Estimated by a model fitted to DFT

Task: estimate the ML-predicted HSE result for a silicon-on-aluminum substitution next to a barium-on-aluminum substitution in wurtzite AlN.
Answer: binding energy E_b (> 0 is attractive) for neutral defects 4.9 eV

Task: estimate the estimated HSE result for chromium in an interstitial position next to a single vacancy in diamond cubic Si.
Answer: binding energy E_b (> 0 is attractive) for (V_Si–Cr_i) (q = +1) formed from V_Si (q = 0) + Cr_i (q = +1) 2 eV

Task: estimate the ML-estimated HSE result for chlorine in an interstitial position next to a beryllium-on-gallium substitution in wurtzite GaN.
Answer: binding energy E_b (> 0 is attractive) for neutral defects 3.73 eV

Task: estimate the ML-estimated HSE result for an indium-on-gallium substitution next to a hafnium-on-gallium substitution in zincblende GaAs.
Answer: binding energy E_b (> 0 is attractive) for (Hf_Ga–In_Ga) (q = +1) formed from Hf_Ga (q = +1) + In_Ga (q = 0) 0.01 eV

Task: estimate the ML-predicted HSE result for a niobium-on-germanium substitution next to a barium-on-germanium substitution in alpha-quartz GeO2.
Answer: binding energy E_b (> 0 is attractive) for (Ba_Ge–Nb_Ge) (q = -1) formed from Ba_Ge (q = -2) + Nb_Ge (q = +1) 1.69 eV

Q: What does ML-predicted HSE give for B on La's site next to interstitial F in hexagonal La2O3 (P-3m1)?
A: The binding energy E_b (> 0 is attractive) for n-type limit, E_F = E_c is 0.18 eV.

Q: What does estimated HSE give for C on Si's site next to O on Si's site in zinc-blende SiGe (F-43m) (an ordered alloy)?
A: The binding energy E_b (> 0 is attractive) for p-type limit, E_F = E_v is 0.26 eV.

Q: What does ML-predicted HSE give for a scandium-on-silicon substitution next to a copper-on-silicon substitution in 4H-SiC?
A: The binding energy E_b (> 0 is attractive) for (Cu_Si–Sc_Si) (q = -3) formed from Cu_Si (q = -2) + Sc_Si (q = -1) is -0.66 eV.